Estimates, from a fitted model

Columns: ML-estimated volume per atom [Å³ per atom]; ML-estimated bulk modulus B [GPa]
GdMnPd4, 16.83, 139
RhMn₀.₁Si₀.₉, 13.41, 212
B₃H₆S₁₂N₁₄Cl₁₁, 17.93, 11.0
Cs3Ti2P5S18, 26.6, 16.9
DyKO₇V₂, 15.50, 51
Y3BiO7, 13.67, 146
CeS2O6, 15.09, 30.0
KPbFeSn₂O₁₁, 15.72, 55
Ba₅Zn₂P₆Fe₂, 25.4, 50.0
Al5O5Cl, 12.79, 110
RbBiSeO, 26.4, 34.6
GaHgP₂Se₆, 24.9, 29.4
LaAl₃C₁₅N₉F₁₅, 16.62, 15.1
P₅H₄RuNClO₅, 14.23, 20.7
P21/c SrSnSe3, 27.7, 40.4
Y(AlOs)₂, 17.36, 155
Ce₃Ga₄Br, 24.2, 66
Mg₂FeF₆, 11.36, 99
EuSi₂H₂O₆, 11.93, 64
hexagonal NdFeS₃ (P6₃cm), 20.0, 79
CrI₂Cl₅, 29.1, 11.4
SnS3O8, 15.06, 15.7
BaGaVO₅, 14.53, 73
hexagonal Ba₆Gd₀.₁₂Ho₁.₈₈Ti₄O₁₇ (P6₃/mmc), 15.19, 117
Cs₃GeO₃, 24.4, 29.5
NbIF₈, 16.39, 12.7
Ba₂B₂AsH₃Cl₁₈, 24.9, 12.5
CoVH₄BrO₃, 11.17, 35.4
DyP₁₂Ru₄, 15.13, 180
Rb₂B₄MgS₄F₂₀, 15.62, 11.4
Sm₂FeW₂S₂O₁₄, 13.47, 72
DySn₀.₂₆Ge₀.₇₄Pt₂, 18.57, 149